Estimates, from a fitted model

Each compound, then its ML-estimated heat conductivity [W/(m K)]
TlBi0.96Ga0.04S2 0.67
K2Sb2Fe2O7 2.3
Ce2AlHO6 4.7
FeYSb 3.9
NiCsAs 4.2
Fe2S3 5.1
Pb2TlF5 0.67
AgRbClBr 0.45
GaKTe2 1.3
AgScSe2 1.1
InLaS3 1.2
Te6P2O11 2.5
Fe2LiP2 8.0
Fe5Bi3O12 3.5
Sc3Fe5S0.75O11.25 (Ia-3d, no. 230) 3.6
Sr2As6O11 2.1
CsAsSe3 0.72
La2Ge2Te7 0.67
YbMg1.99Zn0.01Bi2 2.7
CuAg4Cl6 0.41
NbRu0.95Mn0.05 18
Nb2S6Pd (C2/m, no. 12) 13
Y4KF13 2.6
CaHBr0.7Cl0.3 2.3
Nd3TbS6 1.4
NaBeBr3 0.8
RbH4O2F (Pmc21, no. 26) 1.1
In6As4O19 7.9
PdRb4Cl6 0.73
GaFe5S4 3.8
Cd3SSe2 4.9
TlNaI2 (I4/mcm, no. 140) 0.36